To the reader: each result here is what a machine-learned model estimates the named functional would give, not a calculation or measurement. Some random noise has been added.

Entry for H on the P sublattice and Au occupying one Ga site in adjacent positions in the GaP lattice: surrogate HSE06 binding energy (neutral pair relative to its separate neutral parts, positive if bound) = 1.45 eV.
With the surrogate HSE06 functional, the defect binding energy (pair and separate parts all uncharged, positive means bound) for the nearest-neighbour pair of a single Sb atom replacing Zn and Y substituting for Zn in ZnO (P63mc) works out to 0.8 eV.
Within surrogate HSE06, the pair binding energy (neutral charge states, negative if unbound) for the vanadium interstitial next to Mg at a site normally held by Ti in TiO2 (P42/mnm) comes to 5.0 eV.
Applied to InGaAs2 (P-4m2) containing the Na interstitial and an extra Na atom between lattice sites as nearest neighbours, surrogate HSE06 gives the pair binding strength (energy by which the neutral pair lies below its separate neutral constituents) as 0.6 eV.
Here the binding energy (neutral pair relative to its separate neutral parts, positive if bound) for the vanadium-on-Si substitution and an interstitial Li atom side by side in 4H-SiC is given by surrogate HSE06 as 0.6 eV.
Surrogate HSE06 binding energy (drop in energy from two distant neutral defects to one neutral pair) for the Si-on-As substitution and an interstitial Ag atom in adjacent positions in the InGaAs2 lattice: 0.5 eV.
